Surrogate-model predictions

Ir (001)/rutile-type GeO2 (100) stack by estimated r²SCAN+rVV10 (remark: this method failed a lab check: a work of adhesion's change between two substrates) -> work of separation 1.4 J/m^2
rhombohedral As (0001)/tetragonal NbRu (101) stack by estimated r²SCAN+rVV10 -> work of separation 2.2 J/m^2
rhombohedral KNdS2 (10-14)/cubic ZnTe (110) stack by estimated r²SCAN+rVV10 -> work of separation 0.37 J/m^2
cubic Rh2P (110)/cubic LaRu2 (110) stack by estimated r²SCAN+rVV10 -> work of separation 3.58 J/m^2
P63/mcm Hf5Ge3(0001) on P63/mmc La(0001) by estimated r²SCAN+rVV10 -> work of separation 2.45 J/m^2
Ga (010)/PdSi (011) stack by estimated r²SCAN+rVV10 (remark: this method has passed no lab check, and failed one on pairs that react) -> work of separation 2.02 J/m^2
I4/mcm Hf2Ge(211) on Fm-3m CdO(100) by estimated r²SCAN+rVV10 (remark: this method failed a lab check: work of separation) -> work of separation 2.57 J/m^2
hexagonal NbSe2 (0001)/hexagonal YCu5 (0001) stack by estimated r²SCAN+rVV10 -> work of separation 2.04 J/m^2